Machine-learning estimates (not calculations):

| crystal | space group | theory | elastic constant (C11) [GPa] |
|---|---|---|---|
| Pd2Zn4Au3 | C2/m | ML-r2SCAN | 191 |
| Sc2Mn2Cu | Immm | ML-r2SCAN | 127 |
| La3V4 | Immm | ML-r2SCAN | 72 |
| CaFeCoP2 | I-4m2 | ML-r2SCAN | 255 |
| Sr6CoRh(GaO3)6 | P-1 | ML-r²SCAN+U | 191 |
| Tl2Nb3F9 | C2/m | ML-r²SCAN+rVV10 | 53 |
| Ta5IrNi4 | P4/mmm | ML-r2SCAN | 341 |
| Ti3MnFe2Ga2Al | Amm2 | ML-r2SCAN | 207 |